Correction: the ML-estimated conduction-band effective mass of Rb₃VTe₄ is 1.95 m₀.